Learned estimates of DFT results for possibly hypothetical materials (not calculations):

- MoP$_2$(111) on Pd$_2$Si(11$\bar{2}$1): ML-r2SCAN+rVV10 (remark: this method failed a lab check) work of separation (WoS) 2.48 J/m2
- Ge$_2$As$_2$Te$_5$(0001) on InPO$_4$(112), lattice match 2: ML-r2SCAN+rVV10 (remark: this method failed a lab check) work of separation (WoS) 0.37 J/m2
- VB(111) on InP(110): ML-r2SCAN+rVV10 (remark: this method failed a lab check) work of separation (WoS) 2.02 J/m2
- Cs$_2$HgO$_2$(001) on ZnO(11$\bar{2}$0): ML-r2SCAN+rVV10 (remark: this method failed a lab check) work of separation (WoS) 0.66 J/m2
- CuAl(001) on hexagonal MoS$_2$(0001): ML-r2SCAN+rVV10 (remark: this method failed a lab check) work of separation (WoS) 0.84 J/m2
- BaTe$_2$(100) on trigonal SiO$_2$(01$\bar{1}$1): ML-r2SCAN+rVV10 (remark: this method failed a lab check) work of separation (WoS) 1.20 J/m2
- Pt(110) on InSbS$_3$(001): ML-r2SCAN+rVV10 (remark: this method failed a lab check) work of separation (WoS) 1.77 J/m2
- GaSb(110) on LaRh(010): ML-r2SCAN+rVV10 (remark: this method failed a lab check) work of separation (WoS) 1.55 J/m2
- TiAlN$_2$(001) [rock salt (100)] on HoS(100): ML-r2SCAN+rVV10 (remark: this method failed a lab check) work of separation (WoS) 1.18 J/m2
- Ti$_3$InN(100) on ZrIr$_3$(100): ML-r2SCAN+rVV10 (remark: this method failed a lab check) work of separation (WoS) 5.67 J/m2
- PtIn$_2$(110) on InAs(110): ML-r2SCAN+rVV10 (remark: this method failed a lab check) work of separation (WoS) 1.30 J/m2
- ZrMo$_2$(110) on YCuS$_2$(100), lattice match 2: ML-r2SCAN+rVV10 (remark: this method failed a lab check) work of separation (WoS) 2.25 J/m2
- YbSi$_2$(11$\bar{2}$1) on PoO$_2$(111): ML-r2SCAN+rVV10 (remark: this method failed a lab check) work of separation (WoS) 2.06 J/m2
- Ag(110) on PaN(110): ML-r2SCAN+rVV10 (remark: this method failed a lab check) work of separation (WoS) 2.08 J/m2
- rhombohedral Al$_2$O$_3$(01$\bar{1}$2) on PtAl(100): ML-r2SCAN+rVV10 (remark: this method failed a lab check) work of separation (WoS) 1.53 J/m2
- PtSi(011) on InP(111)A, lattice match 3: ML-r2SCAN+rVV10 (remark: this method failed a lab check) work of separation (WoS) 1.72 J/m2
- TaB$_2$(0001) on Ag$_2$BaGeS$_4$(001): ML-r2SCAN+rVV10 (remark: this method failed a lab check) work of separation (WoS) 2.49 J/m2
- W$_5$Si$_3$(110) on GaAs(110): ML-r2SCAN+rVV10 (remark: this method failed a lab check) work of separation (WoS) 2.30 J/m2
- P4/mmm TiAl(110) on Cmce Ba5Sb4(100): ML-r2SCAN+rVV10 (remark: this method failed a lab check) work of separation (WoS) 1.43 J/m2
- HfMo$_2$(111) on TaNi$_2$(110): ML-r2SCAN+rVV10 (remark: this method failed a lab check) work of separation (WoS) 5.18 J/m2
- monoclinic MoO$_2$(10$\bar{1}$) on BP(110): ML-r2SCAN+rVV10 (remark: this method failed a lab check) work of separation (WoS) 2.01 J/m2
- GeS(100) on Pt$_2$Si(101): ML-r2SCAN+rVV10 (remark: this method failed a lab check) work of separation (WoS) 1.07 J/m2
- Ta$_2$C(10$\bar{1}$0) on AlInAs$_2$(001) [zincblende (100)]: ML-r2SCAN+rVV10 (remark: this method failed a lab check) work of separation (WoS) 2.89 J/m2
- SiC(110) [F$\bar{4}$3m] on CuScS$_2$(11$\bar{2}$0): ML-r2SCAN+rVV10 (remark: this method failed a lab check) work of separation (WoS) 1.59 J/m2
- Li(100) on CaGa$_2$As$_2$(10$\bar{1}$4): ML-r2SCAN+rVV10 (remark: this method failed a lab check) work of separation (WoS) 1.26 J/m2
- La$_2$Si$_2$O$_7$(011) on Ta$_2$Si(112), lattice match 2: ML-r2SCAN+rVV10 (remark: this method failed a lab check) work of separation (WoS) 1.80 J/m2
- P21/m HfTe3(001) on Fm-3m TaN(100), fit 2: ML-r2SCAN+rVV10 (remark: this method failed a lab check) work of separation (WoS) 1.18 J/m2
- Rb$_2$HgO$_2$(001) on SnO$_2$(110): ML-r2SCAN+rVV10 (remark: this method failed a lab check) work of separation (WoS) 0.47 J/m2
- CoSi(110) on CaZrO$_3$(001): ML-r2SCAN+rVV10 (remark: this method failed a lab check) work of separation (WoS) 1.61 J/m2
- R-3m Cs2O(0001) on Pm-3m CsBr(100): ML-r2SCAN+rVV10 (remark: this method failed a lab check) work of separation (WoS) 0.17 J/m2
- Co$_2$FeAl(100) on CuInSe$_2$(110): ML-r2SCAN+rVV10 (remark: this method failed a lab check) work of separation (WoS) 2.18 J/m2
- P6/mmm MgB2(10-11) on P63/mmc MoS2(0001): ML-r2SCAN+rVV10 (remark: this method failed a lab check) work of separation (WoS) 0.72 J/m2